Surrogate-model predictions

compound, symmetry, case, theory, migration barrier [eV]
SiC, F-43m, "vacancy-assisted diffusion of substitutional fluorine on silicon sites, 3C, q = -1", surrogate DFT-r2SCAN, 6.28
Si, -, "vacancy-assisted diffusion of substitutional zirconium on silicon sites, q = +2", surrogate DFT-r2SCAN, 2.24